{"compound": "Zn4Y3Sr", "space_group": "P4/mmm, #123", "method": "ML-GGA-PBEsol", "electrical resistivity at 300 K [μΩ·cm]": 38.0}
{"compound": "Au2Re2Ta3", "space_group": "I4/mmm, #139", "method": "ML-r2SCAN meta-GGA", "electrical resistivity at 300 K [μΩ·cm]": 21.5}
{"compound": "In2Zn", "space_group": "P63/mmc, #194", "method": "ML-r2SCAN meta-GGA", "electrical resistivity at 300 K [μΩ·cm]": 13.3}
{"compound": "VTi5", "space_group": "Cmmm, #65", "method": "ML-r2SCAN meta-GGA", "electrical resistivity at 300 K [μΩ·cm]": 108}
{"compound": "InPdPr", "space_group": "P-62m, #189", "method": "ML-r2SCAN meta-GGA", "electrical resistivity at 300 K [μΩ·cm]": 71}
{"compound": "HfZr4InH4N4", "space_group": "P-3m1", "method": "ML-r2SCAN meta-GGA", "electrical resistivity at 300 K [μΩ·cm]": 38.0}
{"compound": "TaHf2C2", "space_group": "C2/c, #15", "method": "ML-r2SCAN meta-GGA", "electrical resistivity at 300 K [μΩ·cm]": 25.0}
{"compound": "Ta4Ni5Ba2", "space_group": "Fmmm, #69", "method": "ML-r2SCAN meta-GGA", "electrical resistivity at 300 K [μΩ·cm]": 84}
{"compound": "Al4Fe2Li3", "space_group": "P-3m1, #164", "method": "ML-r2SCAN meta-GGA", "electrical resistivity at 300 K [μΩ·cm]": 26.4}
{"compound": "PbGa3", "space_group": "Fm-3m, #225", "method": "ML-r2SCAN meta-GGA", "electrical resistivity at 300 K [μΩ·cm]": 15.5}
{"compound": "Ga2PtRhLa", "space_group": "P4/nmm, #129", "method": "ML-r2SCAN meta-GGA", "electrical resistivity at 300 K [μΩ·cm]": 41.3}
{"compound": "MnMoTi3", "space_group": "Cmcm, #63", "method": "ML-r2SCAN meta-GGA", "electrical resistivity at 300 K [μΩ·cm]": 69}
{"compound": "CdTb2Ge2H", "space_group": "R3m, #160", "method": "ML-r2SCAN meta-GGA", "electrical resistivity at 300 K [μΩ·cm]": 42.3}
{"compound": "Zr8N7", "space_group": "Ia-3d", "method": "ML-r2SCAN meta-GGA", "electrical resistivity at 300 K [μΩ·cm]": 45.1}
{"compound": "BaPt2", "space_group": "Fd-3m", "method": "ML-r2SCAN meta-GGA", "electrical resistivity at 300 K [μΩ·cm]": 30.1}
{"compound": "Al2Zr3", "space_group": "P42/mnm, #136", "method": "ML-r2SCAN meta-GGA", "electrical resistivity at 300 K [μΩ·cm]": 133}
{"compound": "Sn4Ga2Zn2Hf5C2", "space_group": "Cm, #8", "method": "ML-r2SCAN meta-GGA", "electrical resistivity at 300 K [μΩ·cm]": 28.1}
{"compound": "BiBa2H2", "space_group": "I4/mmm, #139", "method": "ML-PBEsol + spin-orbit coupling", "electrical resistivity at 300 K [μΩ·cm]": 48}
{"compound": "V8Ti7ZrAs7P", "space_group": "P4/m, #83", "method": "ML-r2SCAN meta-GGA", "electrical resistivity at 300 K [μΩ·cm]": 52}
{"compound": "BaMg9Ga5Si2Ge", "space_group": "Ima2", "method": "ML-r2SCAN meta-GGA", "electrical resistivity at 300 K [μΩ·cm]": 38.9}
{"compound": "InW", "space_group": "P6/mmm, #191", "method": "ML-GGA-PBEsol", "electrical resistivity at 300 K [μΩ·cm]": 20.9}
{"compound": "BaPdCu", "space_group": "P213", "method": "ML-GGA-PBEsol", "electrical resistivity at 300 K [μΩ·cm]": 24.3}
{"compound": "La2Y3Ru2", "space_group": "C2/c", "method": "ML-GGA-PBEsol", "electrical resistivity at 300 K [μΩ·cm]": 160}
{"compound": "Pt3RhB2", "space_group": "Cmm2, #35", "method": "ML-GGA-PBEsol", "electrical resistivity at 300 K [μΩ·cm]": 13.9}